Neural-network predictions for real and hypothetical materials (not calculations)

crystal  functional  density of states effective mass of holes [m_e]
gasparite-(Ce) (CeAsO₄)  ML-r²SCAN  27